Output of a DFT surrogate for known or invented materials

Crystal & Symmetry & Case & Theory & Remark & Result \\
\hline
I41md NbP(101) on P21/c XeF4(100) & - & - & ML-r2SCAN+rVV10 with HSE06 band edges & this method failed a lab check & Ec − EF at the interface 1.6 eV \\
Ga(010)–CdF2(111) interface & - & - & ML-r2SCAN+rVV10 & this method failed a lab check & interfacial cleavage energy 0.7 J m-2 \\
MnTe2 bilayer & - & - & ML-r2SCAN+rVV10 & this method failed a lab check & reversible work of separation per unit interface area 0.38 J m-2 \\
lanthanum strontium oxide (La2Sr2O5) & P42/m & - & ML-r²SCAN & - & εs 19 \\
Mg27P39Te34 glass & - & - & ML-r2SCAN+rVV10 & a learned potential made the glass & Young's modulus E 36 GPa \\
55.7SiO2·35BaO·9.3B2O3 glass & - & - & ML-r2SCAN+rVV10 & a learned potential made the glass & density 3.6 g cm⁻³ \\
lanthanum iron nitride (La2FeN3) & C2/c & (001) slab & ML-r²SCAN & - & E_vac − E_VBM 3.4 eV \\
monolayer PtSe2/Cr(110) interface & - & - & ML-r2SCAN+rVV10 & - & unrelaxed work of separation W_sep 2.2 J m-2 \\
GdTa4Y5 & Cmmm & - & ML-r²SCAN & - & formation energy per atom 0.1 eV atom⁻¹ \\
CaSb2O6(10-12) [P-31m] covered by SiGe(110) [F-43m] & - & - & ML-r2SCAN+rVV10 with HSE06 band edges & - & valence band offset ΔEv (positive if lower in the substrate) 4.2 eV \\
YAg(110) [Pm-3m] on Cu2SiS3(010) [Cc] & - & - & ML-r2SCAN+rVV10 & this method failed a lab check & work of separation (WoS) 2.1 J m-2 \\
TiAl(101) [P4/mmm] deposited on Rb2CaH4(001) [I4/mmm] & - & - & ML-r2SCAN+rVV10 with HSE06 band edges & this method failed a lab check & Ec − EF at the interface 0.8 eV \\
K3Y12Sc4AsS3 & P1 & - & ML-r²SCAN & - & predicted band-gap energy 0.0 eV \\
ordered HfGe0.75Si0.25 & P21/m & single Ge ↔ Si site swap, charge: 0 & ML-r²SCAN & - & site-exchange energy for two neighboring atoms 0.0 eV \\
SrGe7P12 & R-3 & - & ML-r²SCAN & - & hole effective mass mh* 0.6 m_e \\
calcium protactinium nitride (Ca2PaN3) & C2/m & (100) slab & ML-r2SCAN+rVV10 & - & E_vac − E_VBM 3.1 eV \\